Learned estimates of DFT results for possibly hypothetical materials (not first-principles results).

ML-DFT (r2SCAN) gives Sb3Ti in contact with amorphous Al2O3 (remark: a learned potential made the glass; this method failed a lab check) an effective work function of 4.55 eV.

ML-r2SCAN+rVV10 with HSE06 band edges gives monolayer phosphorene on RuO2(110) (remark: this method failed a lab check) an electron barrier of 0.35 eV.

ML-r2SCAN+rVV10 with HSE06 band edges predicts that 1L BiOCl on a Sn(101) electrode (remark: this method failed a lab check) has an electron barrier of -0.25 eV.

ML-DFT (r2SCAN) gives Mg3O4Ru [I-43m, cubic] a hole mass of 4.6 m_e.

an ML model of a dielectric-dependent hybrid+SOC predicts that Ba0.5Pb0.5SnO3/Ca0.5Pb0.5SnO3, strained to PbZr0.5Hf0.5O3 (001) (remark: this method failed a lab check) has an electron barrier from the first layer into the second of 0.71 eV.

ML-DFT (r2SCAN) gives Ag9FePd9Sr3 [P1, triclinic] a formation energy of -0.26 eV per atom.

ML-r2SCAN+rVV10 predicts that AcCs3I14K5RbSr [Ama2, orthorhombic] (remark: without LO-TO splitting) has a highest zone-center phonon of 142 cm⁻¹.

ML-DFT (r2SCAN) gives Al4O12Sb2Sr [I4/m, tetragonal] an estimated band gap of 4.28 eV.

an ML model of a dielectric-dependent hybrid+SOC gives SrSnO3/AgTaO3 on Ba0.5Pb0.5Hf0.75Sn0.25O3(001) (remark: this method failed a lab check) an electron barrier from the first layer into the second of 0.21 eV.

ML-r2SCAN+rVV10 predicts that Fm-3m Ag(111) on P42/mnm MgF2(101), fit 2 (remark: this method failed a lab check) has a work of separation of 0.45 J/m².

ML-DFT (r2SCAN) predicts that the Cu host with Sb solute at T = 450 K has a free energy of segregation to grain boundaries of -0.75 eV.

ML-r2SCAN+rVV10 gives the ThO2(111) (fluorite type)/CuAu(101) interface (remark: this method failed a lab check) a work of separation of 0.89 J/m².

ML-r2SCAN with HSE06 band edges gives Ti vacancy in SrTiV2O8 [I-4m2] (remark: further charges may be stable) a transition level above valence band (0/-1) of 1.54 eV.

ML-r2SCAN+rVV10 with HSE06 band edges predicts that I4/mcm CoSn2(101) on P42/nmc ZrO2(101), fit 3 (remark: this method failed a lab check) has an electron barrier of 1.70 eV.

ML-r2SCAN with HSE06 band edges gives Pd on Ag's site in AgSnF5 [C2/c] (remark: further charges may be stable) a transition level above valence band (0/-1) of 3.30 eV.

ML-DFT (r2SCAN) predicts that a TaNi2Ga contact to H-terminated diamond(110) has an interface energy of 0.73 J/m².

ML-DFT (r2SCAN) gives Cs2Na3InO4 [P1] (at 300 K) an isotopically pure lattice thermal conductivity of 1.07 W/(m K).

ML-DFT (r2SCAN) predicts that an amorphous SiO2–HfO2 dielectric stack incorporating a layer of Y–Pr–O with cation fractions of 75% Y and 25% Pr (remark: a learned potential made the glass; this method failed a lab check; the HfO2 is largely crystalline) has a threshold shift of -0.457 V.

ML-DFT (r2SCAN) gives amorphous Ge0.4Te0.11Se0.49 (remark: a learned potential made the glass) a static dielectric constant of 14.5.

ML-DFT (r2SCAN) predicts that Ca2Ga7Se [P-4m2, tetragonal] has a shear modulus of 22.0 GPa.

ML-HSE06, on the structure from r2SCAN+U gives Br4Cr2O15Rb [P-1, triclinic] an electronic permittivity in HSE06 of 3.23.

ML-hybrid DFT (HSE06) gives PbSeSi4Te4 [R3m, rhombohedral] an estimated band gap of 0.53 eV.

ML-DFT (r2SCAN) gives Fe3Co3Si2 [Pm] (remark: without LO-TO splitting) a highest zone-center phonon of 378 cm⁻¹.

ML-r2SCAN+rVV10 gives the Ag8O13Sr3TiW3 (110) surface [P-1, triclinic] a surface energy of 1.09 J/m².

ML-DFT (r2SCAN) predicts that IrNOV [P4/mmm, tetragonal] has a shear modulus of 158 GPa.

an ML model of a learned potential gives amorphous silicon aluminum oxynitride (Al/(Si+Al) = 0.2, N/(N+O) = 0.11) a density of 2.40 g/cm³.

ML-DFT (r2SCAN) predicts that Rh3Tc in contact with amorphous ZrO2 (remark: a learned potential made the glass; this method failed a lab check) has an effective work function of 4.59 eV.

ML-DFT (r2SCAN) predicts that amorphous Fe69Si19B12 (remark: a learned potential made the glass) has a density of 6.81 g/cm³.

ML-hybrid DFT (HSE06) gives AgAlCuO3 [R3c, rhombohedral] (remark: without LO-TO splitting) a highest zone-center phonon of 785 cm⁻¹.

ML-r2SCAN+rVV10 with HSE06 band edges gives the point defect S_i in GeNa4S4 [P-421c, tetragonal] (remark: further charges may be stable) a transition level above valence band (+1/0) of 0.65 eV.

ML-r2SCAN+rVV10 gives AcHSe [P-6m2, hexagonal] a hole mass of 0.81 m_e.

ML-r2SCAN+rVV10 with HSE06 band edges predicts that cubic ZnSe(100) deposited on CaTeO4(001) [Cmcm] has a valence offset (film less substrate) of 2.47 eV.